Estimates, from a fitted model

# ML-estimated Young's modulus E [GPa]; ML-estimated bulk modulus B [GPa]; ML-estimated thermal conductivity k [W/(m K)]; ML-estimated Debye temperature [K]
P3Al2 [P-4c2]: 130 82 7.0 510
Hg3Sb1.5Bi0.49Te0.0099S0.0001: 32 41.8 3.88 110
Ta0.8V0.2C: 505 330 25.8 610
Fe1.7Ge2.3N0.95: 200 152 7.7 430
Pt2FeB2: 200 251 13.0 310
HfTaCoC3: 380 271 12.9 510
Ta1.71Ti6.29O0.02: 80 114 11.9 220
Ti0.07Ta0.93C [Fm-3m]: 514 342 39.2 610
B2Si2O7 [#12]: 180 102 10.5 740